| Compound | Space group | System | Method | Ionization energy [eV] |
|---|---|---|---|---|
| Ga2Te2Se | Imm2 | (130) surface | ML-r2SCAN+rVV10 | 5.80 |
| monoclinic cadmium zinc beryllium sulfide CdZn$_{2}$Be$_{2}$S$_{5}$ (001) surface | P2$_{1}$, #4 | - | ML-r2SCAN+rVV10 | 6.55 |
| triclinic C$_{7}$H$_{8}$O$_{9}$PbS (101) surface | P$\bar{1}$, #2 | - | ML-r²SCAN | 6.39 |
| AgCd2AlSe4 | I-42m | (001) surface | ML-r²SCAN | 5.65 |
| monoclinic Ga$_{2}$OF$_{4}$ (110) surface | C2/c, #15 | - | ML-r²SCAN | 9.19 |
| orthorhombic lutetium bismuth oxide LuBiO$_{3}$ (121) surface | Pnma, #62 | - | ML-r²SCAN | 5.45 |
| GeSeS | C2/m | (60-1) surface | ML-r2SCAN+rVV10 | 6.09 |
| CuHgO4 | P63mc | (11-20) surface | ML-r2SCAN+U+rVV10 | 6.47 |
| Cd4Te3S | Pmn21 | (010) surface | ML-r2SCAN+rVV10 | 5.65 |
| cubic Ca$_{3}$RuN$_{3}$F$_{8}$ (111) surface | Fm$\bar{3}$m, #225 | - | ML-r2SCAN+U+rVV10 | 6.17 |
| orthorhombic Tl$_{2}$PbBr$_{4}$Cl$_{2}$ (105) surface | Imm2, #44 | - | ML-r²SCAN | 6.99 |
| Cs3Ce2AcSe6 | C2/m | (100) surface | ML-r2SCAN+rVV10 | 2.24 |
| hexagonal sodium scandium telluride NaScTe$_{2}$ (0001) surface | P6$_{3}$/mmc, #194 | - | ML-r²SCAN | 2.51 |
| AlPO4 | I-42m | (001) surface | ML-r2SCAN+U+rVV10 | 8.46 |
| monoclinic SrCuSb$_{2}$O$_{5}$ (110) surface | C2/c, #15 | - | ML-r²SCAN | 4.91 |
| Cs2Ba2La2MoO9 | Pmn21 | (120) surface | ML-r²SCAN | 3.54 |
| Sr3Y2P4 | P1 | (10-1) surface | ML-r²SCAN | 3.54 |
| trigonal bismuth indium sulfide Bi$_{4}$In$_{2}$S$_{9}$ (0001) surface | P$\bar{3}$c1, #165 | - | ML-r2SCAN+rVV10 | 4.85 |
| triclinic BiAcS3 | P1, #1 | (1-10) face | ML-r²SCAN | 5.36 |
| U2Fe3Sn2Ge3O15 | Cmc21 | (110) surface | ML-r²SCAN | 4.59 |
| CuHg2GaTe4 | P-1 | (10-2) surface | ML-r2SCAN+rVV10 | 4.98 |
| monoclinic Cs$_{4}$BeBi$_{2}$ intermetallic | P2$_{1}$/c, #14 | (011) face | ML-r²SCAN | 2.15 |
| KLiSn2N2 | P-1 | (210) surface | ML-r2SCAN+rVV10 | 3.28 |
| K4Zr5O12 | R-3 | (0001) surface | ML-r2SCAN+rVV10 | 4.20 |